compound	space group	method	bulk modulus [GPa]
Mn2Mo2Ir7Ru8Pt	Amm2	ML-DFT (r2SCAN)	310
Th3PuN6	Fmm2	ML-DFT (r2SCAN)	164
NaNiPO	P4/nmm	ML-DFT (r2SCAN)	73
MoSb2O6	P4_2/mnm	ML-r²SCAN+U	165
BaBeSi	P63/mmc	ML-DFT (PBEsol)	51
ZrNH	Pnma	ML-DFT (r2SCAN)	187
La8Zn7AgB4N12	P4mm	ML-DFT (r2SCAN)	121
CsTbMnS3	Cmcm	ML-r²SCAN+rVV10	32